All results below come from a machine-learned surrogate that estimates what the named method would give; none is a calculation or measurement. Some random noise has been added.

As for Ti-ended TiB2(0001) (aluminium diboride structure) covered first with 9.0 atoms/nm² of Mn and then with Al(111) (remark: not checked against measurements), the interfacial work of separation with surrogate r2SCAN comes out at 4.83 J/m².
The surrogate r2SCAN+rVV10 data give the relaxed adhesion energy (work per area to split the interface, minimized over which surface keeps the impurity) for the Ga(010)/rock salt-type ZrC(001) interface with S at 0.44 monolayer coverage (remark: this method has passed no lab check, and failed one on pairs that react) as 1.15 J/m2.
The surrogate r2SCAN number for the relaxed adhesion energy (work per area to split the interface, minimized over which surface keeps the impurity) of NaF(001) (rock salt structure) covered first with O impurities at 1.4e15 cm⁻² and then with W(110) (remark: not checked against measurements) is 0.3 J/m2.
We report the surrogate r2SCAN+rVV10 work of separation (relaxed, with the impurity staying on whichever surface gives the lower energy) for a film of Cr(110) on α-cristobalite-type SiO2(111) with P at 1.9 atoms per nm² at the interface (remark: this method failed a lab check: a work of adhesion's change between two substrates) as about 1.09 J/m2.
Surrogate r2SCAN+rVV10 relaxed work of separation (impurity left on the energetically preferred surface) for an overlayer of Au(111) on C40-type VSi2(0001) with 13.2 atoms of B per square nanometre at the buried interface (remark: this method has passed no lab check, and failed one on pairs that react): about 2.02 J/m2.
The relaxed separation energy per unit area for the Sn(100)/CuAl2-type Mo2B(101) stack with a sheet density of 1.2e15 Mn atoms per cm² between the layers (remark: not checked against measurements), according to surrogate r2SCAN, is 2.8 J/m².
